These calculated values have been blurred a little, so none is exact

At the approximate HSE level, substitutional Hf on the Al site next to substitutional Ca on the Al site in alpha-alumina (R-3c, No. 167) shows a binding energy (positive if they attract) (Ca_Al(+1) + Hf_Al(+1) → Ca_Al–Hf_Al(+2)) of 0.43 eV. According to approximate HSE, interstitial N next to interstitial O in 4H-SiC (P63mc) (remark: N_i–O_i can rearrange into a lower defect; N_i can rearrange into a lower defect) has a binding energy (positive if they attract) (between neutral defects) of 1 eV. According to approximate HSE, In on Hf's site next to interstitial Li in monoclinic HfO2 (P21/c) has a binding energy (positive if they attract) (In_Hf(0) + Li_i(+1) → In_Hf–Li_i(+1)) of 0.38 eV. According to approximate HSE, a Ga monovacancy next to substitutional Be on the Ga site in CuAu-I ordered In0.5Ga0.5As (P-4m2, No. 115) (an ordered alloy) (remark: Be_Ga–v_Ga can rearrange into a lower defect; v_Ga can rearrange into a lower defect) has a binding energy (positive if they attract) (Be_Ga(-1) + v_Ga(-1) → Be_Ga–v_Ga(-2)) of -0.48 eV. At the approximate HSE level, Hf on Y's site next to N on O's site in cubic Y2O3 (Ia-3) (remark: Hf_Y–N_O(+5) may not be converged) shows a binding energy (positive if they attract) (Fermi level at the host's own trapped hole's level) of -0.84 eV. According to approximate HSE, substitutional Mg on the B site next to substitutional C on the B site in BN (boron nitride) (F-43m, No. 216) has a binding energy (positive if they attract) (between neutral defects) of 6.01 eV. According to approximate HSE, substitutional S on the O site next to substitutional N on the O site in zincite (zinc oxide) (remark: N_O–S_O(+4) may not be converged; N_O–S_O can rearrange into a lower defect; the host may rearrange around N_O(+3)) has a binding energy (positive if they attract) (N_O(+3) + S_O(0) + h⁺ → N_O–S_O(+4)) of 0.76 eV. According to approximate HSE, substitutional Y on the Al site next to substitutional S on the N site in wurtzite aluminum nitride (P6_3mc, No. 186) has a binding energy (positive if they attract) (S_N(+1) + Y_Al(0) → S_N–Y_Al(+1)) of -0.52 eV. According to approximate HSE, a native O interstitial next to substitutional Si on the Ga site in beta-gallium oxide (C2/m, No. 12) has a binding energy (positive if they attract) (Si_Ga(+1) + O_i(0) → Si_Ga–O_i(+1)) of 0.15 eV. At the approximate HSE level, substitutional La on the Zr site next to substitutional Hf on the Zr site in monoclinic zirconia (P2_1/c, No. 14) (remark: the host may rearrange around Hf_Zr–La_Zr(+1); the host may rearrange around La_Zr(+1)) shows a binding energy (positive if they attract) (Hf_Zr(0) + La_Zr(+1) → Hf_Zr–La_Zr(+1)) of 0.08 eV. According to approximate HSE, substitutional La on the Zr site next to substitutional La on the Hf site in ordered Hf0.5Zr0.5O2 (Pc, No. 7) (an ordered alloy) (remark: the host may rearrange around La_Hf–La_Zr(+1); the host may rearrange around La_Hf(+1)) has a binding energy (positive if they attract) (La_Hf(+1) + La_Zr(0) → La_Hf–La_Zr(+1)) of 0.8 eV. At the approximate HSE level, N on As's site next to O on As's site in zinc-blende GaAs (F-43m) shows a binding energy (positive if they attract) (between neutral defects) of 0.38 eV.